Machine-learning estimates, not calculations

When Hf interstitial migration in garnet Al5O12Y3 (space group No. 230) (q=+2) is calculated with ML-predicted DFT-HSE06, the migration barrier is 1.52 eV.
When In interstitial migration in 3C-CSi (space group No. 216) (q=+3) is calculated with ML-estimated DFT-r2SCAN, the migration barrier is 3.26 eV.
When the As–vacancy pair moving on the Ti sublattice in rock-salt CTi (space group No. 225) is calculated with ML-estimated DFT-r2SCAN, the migration barrier is 4.48 eV.
When Si migration by the interstitial mechanism in CdTe (space group F-43m) (zinc-blende, charge -2) is calculated with ML-predicted DFT-r2SCAN, the migration barrier is 0.82 eV.
When Au interstitial migration in wurtzite BeO (space group No. 186) (q=+1) is calculated with ML-DFT-r2SCAN, the migration barrier is 0.76 eV.
When Nb migration by the vacancy mechanism in La2O3 (space group P-3m1) (hexagonal, on La's site, paired with a vacancy of La, charge -1) is calculated with ML-DFT-r2SCAN, the migration barrier is 2.12 eV.
We ran ML-predicted DFT-HSE06 on Y interstitial migration in diamond-cubic C (space group No. 227) (q=+3) and found that its migration barrier is 2.8 eV.
When C interstitial migration in rutile GeO2 (space group No. 136) (q=+2) is calculated with ML-predicted DFT-r2SCAN, the migration barrier is 1.73 eV.